| compound | symmetry | theory | remark | predicted energy band gap [eV] |
|---|---|---|---|---|
| Zn₃(BO₃)F₃ | P6₃/m | ML-DFT (r2SCAN) | - | 3.92 |
| CH₃KN₂O | Pbca | ML-r²SCAN+rVV10 | - | 5.08 |
| Ba5Sb5I3 | C2/m | ML-r²SCAN+rVV10 | - | 0.10 |
| Tm2Zr6CN7 | I4/mmm | ML-DFT (r2SCAN) | 4f levels left out | 0.00 |
| Ba3La2MnIn3Te6Rh4 | Cmcm | ML-r²SCAN+rVV10 | - | 0.00 |
| La2Ni4GeSb3 | P-4m2 | ML-DFT (r2SCAN) | - | 0.00 |
| La₆Ag₅Al | Immm | ML-DFT (r2SCAN) | - | 0.00 |
| Al2CuAu | P4mm | ML-DFT (r2SCAN) | - | 0.00 |